Estimated by a model fitted to DFT

Crystal; Space group; Case; Theory; Result
monoclinic HfO2; -; beryllium atom at an interstitial site beside calcium substituting for hafnium; ML-HSE06; binding energy (positive if they attract) (Fermi level at the host's own trapped hole's level) 0.34 eV
β-Ga2O3; -; complex of molybdenum at a gallium site and substitutional tin on the gallium sublattice; estimated HSE06; binding energy (positive if they attract) (between neutral defects) -0.03 eV
tetragonal SrTiO3; I4/mcm; Li atom occupying a Ti site paired with W at a Sr site; estimated HSE06; binding energy with pair and constituents neutral 6.79 eV
InGaZnO4; P2/m; Ge_Ga-V_O pair, an ordered alloy; ML-HSE06; pair binding energy for a Fermi level at mid-gap -0.87 eV